At the ML-r2SCAN meta-GGA level, CoIr₂RuRh [P2] shows a bulk elastic modulus of 306 GPa. According to ML-r2SCAN meta-GGA, a (1-11)-oriented Rh<sub>4</sub>YGe<sub>2</sub> surface [P1] has an electron work function of 4.34 eV. According to ML-r2SCAN meta-GGA, a neutral vacancy on the Cd sublattice in InCd<sub>2</sub>AgS<sub>4</sub> [I-42m] (Cd-rich) has a formation energy of 3.80 eV. According to ML-HSE06 hybrid DFT, V<sub>2</sub>Cu<sub>2</sub>CaO<sub>8</sub> [P-1] has a high-frequency dielectric constant of 4.00. At the ML-r2SCAN+rVV10 with HSE06 band edges level, monolayer HfS2 on Mo(110) (remark: this method failed a lab check) shows an n-type SBH of 0.41 eV. At the ML-HSE06 hybrid DFT level, SnMg<sub>2</sub>O<sub>4</sub> [Fd-3m] shows a high-frequency dielectric constant of 3.33. At the ML-r2SCAN+rVV10 with HSE06 band edges level, the Pm-3m NbIr<sub>3</sub>(111)/P6<sub>3</sub>/mmc MnTe(0001) interface (remark: this method failed a lab check) shows an n-type SBH of 1.08 eV. At the ML-HSE06 + SOC level, the In<sub>0.0625</sub>Ga<sub>0.9375</sub>As<sub>0.75</sub>P<sub>0.25</sub>/GaP<sub>0.875</sub>As<sub>0.125</sub> heterojunction on a (001) InP substrate (remark: this method failed a lab check) shows a band offset VBM(In<sub>0.0625</sub>Ga<sub>0.9375</sub>As<sub>0.75</sub>P<sub>0.25</sub>) − VBM(GaAs<sub>0.125</sub>P<sub>0.875</sub>) of 0.11 eV.